Surrogate-model predictions

Compound, Symmetry, Case, Theory, Remark, Result
HfSiO₄, "I4₁/amd, No. 141", C–P complex (C_{O}–P_{Si}), ML-estimated DFT-HSE06, shallow levels aren't counted, transition level (+5/+7) above E_v 1.16 eV
alpha-Al2O3, R-3c, S on O's site next to Ti on Al's site, estimated DFT-HSE06, shallow levels aren't counted, transition level (+1/+3) above E_v 1.17 eV
beta-Ga2O3, C2/m, Na on Ga's site next to Sb on Ga's site, surrogate DFT-HSE06, shallow levels aren't counted, donor level (0/+1) above E_v 0.78 eV
AlN, -, P–Mn complex (P_{N}–Mnᵢ), estimated DFT-HSE06, shallow levels aren't counted, donor level (0/+1) above E_v 3.47 eV
monoclinic HfO₂, -, Cr–Na complex (Crᵢ–Naᵢ), surrogate DFT-HSE06, shallow levels aren't counted, transition level (+4/+5) above E_v 0.95 eV